Estimates, from a fitted model

For each compound: ML-estimated Debye temperature [K]; ML-estimated bulk modulus B [GPa]; ML-estimated Hill shear modulus [GPa]; ML-estimated thermal conductivity [W/(m K)]
La1 Pt1 Zn2 200, 89, 25.6, 16.6
Cs2 Na1 Sb7 140, 16.2, 8.2, 0.60
La1 Ni1 Ti5 280, 84, 28.5, 1.88
Co2 Ge9 Sr1 330, 89, 47.8, 10.7
K3NdAs0.4Sb1.6S8 200, 19.9, 10.5, 0.75
H4 Pb2 S1 140, 19.3, 9.1, 1.21
Al9 Ni3 Yb2 440, 105, 67, 25.7
Fe1 Mo1 N1 Ti1 510, 241, 118, 17.0